Estimated by a model fitted to DFT

{"compound": "Th(111) [Fm-3m] on top of CaSe(100) [Fm-3m]", "method": "estimated r2SCAN+rVV10", "remark": "this method failed a lab check: work of separation", "work per unit area to separate the interface into two free surfaces [J m-2]": 0.8}
{"compound": "TiIr3(110) [Pm-3m] on top of GaSb(110) [F-43m]", "method": "estimated r2SCAN+rVV10", "remark": "this method failed a lab check: work of separation", "work per unit area to separate the interface into two free surfaces [J m-2]": 3}